Crystal	Space group	Functional	VB spin-splitting coefficient α [eV Å]
C11H7IFN3O	P-1, no. 2	ML-r2SCAN + spin-orbit coupling	0.000
potassium vanadium trioxide	R-3, no. 148	ML-r2SCAN + spin-orbit coupling	0.000
Cs3LaF6	C2/m, no. 12	ML-r2SCAN + spin-orbit coupling	0.000
anti-PbCl2-type dicesium sulfide	-	ML-r2SCAN + spin-orbit coupling	0.000
Na3La2NpTe6	P-42m, no. 111	ML-r2SCAN + spin-orbit coupling	0.053
K3NbSn2S4O10	Fmm2, no. 42	ML-r2SCAN + spin-orbit coupling	0.076
Na6H5F	C2/m, no. 12	ML-r2SCAN + spin-orbit coupling	0.000
FrCs6K2AgPbBr12	P21/m	ML-r2SCAN + spin-orbit coupling	0.000
TeN2	C2/c	ML-r2SCAN + spin-orbit coupling	0.000
SrCdI4	C2/m, no. 12	ML-r2SCAN + spin-orbit coupling	0.000
Cs3Rb3Ca4Np2Se12	Ama2, no. 40	ML-r2SCAN + spin-orbit coupling	0.098
C18H13Cl	P-1, no. 2	ML-r2SCAN + spin-orbit coupling	0.000